Estimates for ideal, clean interfaces

* Pnma Ba3GeO(010) on P-3m1 Ho2O2Se(01-11): estimated r2SCAN+rVV10 work of separation 1.1 J m-2
* Fm-3m PaAs(100) on Pm-3m Mg3NF3(100): estimated r2SCAN+rVV10 (remark: this method failed a lab check: work of separation) work of separation 1.9 J m-2
* P4/mmm TiAl(101) on Pm-3m Pd3Sn(111): estimated r2SCAN+rVV10 work of separation 3.8 J m-2
* IrGe(011)/tetragonal HfO2(001) interface: estimated r2SCAN+rVV10 (remark: this method failed a lab check: work of separation) work of separation 1 J m-2